a (51-1)-oriented Al2Ge2O7 surface (C2/m, #12) (from the bulk band edges) was studied in ML-DFT (r2SCAN), where its ionisation energy equals 8.45 eV. a (100)-oriented C5H2N4 surface (Pca21, #29) (from the bulk band edges) was studied in ML-r2SCAN+rVV10, where its ionisation energy equals 6.81 eV. Within ML-DFT (r2SCAN), a (130)-oriented Mg3Cu2O5 surface (Immm, #71) (from the bulk band edges) is found to have an ionisation energy of 4.36 eV. Within ML-r2SCAN+U, the (100) surface of MgFe3O(AsO4)3 (P21/m) (from the bulk band edges) is found to have an ionisation energy of 8.35 eV. a (111)-oriented La7YAl8O24 surface (Pm-3m, #221) (from the bulk band edges) was studied in ML-DFT (r2SCAN), where its ionisation energy equals 5.91 eV. Within ML-r2SCAN+rVV10, a (001)-oriented Li2SnSe3·7H2O surface (P-1, #2) (from the bulk band edges) is found to have an ionisation energy of 5.27 eV. The (010) surface of CdH4As2O8 (P-1) (from the bulk band edges) was studied in ML-DFT (r2SCAN), where its ionisation energy equals 8.08 eV. a (110)-oriented Al2SiSe surface (I-42d, #122) (from the bulk band edges) was studied in ML-hybrid DFT (HSE06), where its ionisation energy equals 5.55 eV. Within ML-DFT (r2SCAN), a (51-1)-oriented Al2SeF4 surface (C2/m, #12) (from the bulk band edges) is found to have an ionisation energy of 7.20 eV. a (001)-oriented SrAlS2F surface (P4/nmm, #129) (from the bulk band edges) was studied in ML-DFT (r2SCAN), where its ionisation energy equals 5.37 eV. a (100)-oriented Ba2MnTeO6 surface (Fm-3m, #225) (from the bulk band edges) was studied in ML-r2SCAN+U, where its ionisation energy equals 3.05 eV. The (001) surface of ZrO2(OF)2 (Cmce) (from the bulk band edges) was studied in ML-r2SCAN+rVV10, where its ionisation energy equals 8.01 eV. Within ML-hybrid DFT (HSE06), a (212)-oriented Li2FeF4 surface (Pmmm, #47) (from the bulk band edges) is found to have an ionisation energy of 5.26 eV. a (010)-oriented LiVWO6 surface (P-1, #2) (from the bulk band edges) was studied in ML-DFT (r2SCAN), where its ionisation energy equals 8.23 eV. Within ML-DFT (r2SCAN), a (001)-oriented Na3Ag3PO3F7 surface (P-4, #81) (from the bulk band edges) is found to have an ionisation energy of 5.66 eV. Within ML-DFT (r2SCAN), a (001)-oriented PbSnO3 surface (P21/m, #11) (from the bulk band edges) is found to have an ionisation energy of 5.29 eV. Within ML-DFT (r2SCAN), the (130) surface plane of Sr2SbO2(PO4) (Cmc21, #36) (from the bulk band edges) is found to have an ionisation energy of 5.03 eV. Within ML-DFT (r2SCAN), a (100)-oriented PbGa2B2S7 surface (Cmcm, #63) (from the bulk band edges) is found to have an ionisation energy of 6.40 eV. Within ML-DFT (r2SCAN), a (100)-oriented Ba2ZnO3 surface (Imm2, #44) (from the bulk band edges) is found to have an ionisation energy of 3.29 eV. a (10-10)-oriented NiInPuO6 surface (P-31c, #163) (from the bulk band edges) was studied in ML-hybrid DFT (HSE06), where its ionisation energy equals 7.48 eV. a (001)-oriented AgWO4 surface (P-1, #2) (from the bulk band edges) was studied in ML-r2SCAN+U, where its ionisation energy equals 7.10 eV. a (221)-oriented Be2PdBr6 surface (C2/m, #12) (from the bulk band edges) was studied in ML-hybrid DFT (HSE06), where its ionisation energy equals 7.38 eV. Within ML-r2SCAN+rVV10, a (001)-oriented K2Pt3Se4 surface (Fmmm, #69) (from the bulk band edges) is found to have an ionisation energy of 3.78 eV. a (11-23)-oriented CuInAl4S8 surface (R3m, #160) (from the bulk band edges) was studied in ML-hybrid DFT (HSE06), where its ionisation energy equals 6.24 eV. Within ML-hybrid DFT (HSE06), a (10-1)-oriented LaY6MoSi8O28 surface (P1, #1) (from the bulk band edges) is found to have an ionisation energy of 5.67 eV. a (130)-oriented NaZnF3 surface (Cmcm, #63) (from the bulk band edges) was studied in ML-r2SCAN+U, where its ionisation energy equals 7.09 eV. a (001)-oriented Y2Re2B2O13 surface (P-1, #2) (from the bulk band edges) was studied in ML-DFT (r2SCAN), where its ionisation energy equals 8.61 eV. a (100)-oriented Ho6Bi2RuS2I12 surface (C2/c, #15) (from the bulk band edges) was studied in ML-hybrid DFT (HSE06) (remark: 4f levels left out), where its ionisation energy equals 5.15 eV. Within ML-hybrid DFT (HSE06), the (111) surface of SO3 (Cmcm) (from the bulk band edges) is found to have an ionisation energy of 10.56 eV. Within ML-r2SCAN+rVV10, the (001) surface of Mg2HgCd2Se5 (I-4m2) (from the bulk band edges) is found to have an ionisation energy of 5.79 eV. Within ML-DFT (r2SCAN), a (10-10)-oriented NaSrInF6 surface (P-31c, #163) (from the bulk band edges) is found to have an ionisation energy of 8.66 eV. Within ML-DFT (r2SCAN), a (001)-oriented RbK2Zn2F7 surface (I4/mmm, #139) (from the bulk band edges) is found to have an ionisation energy of 5.62 eV.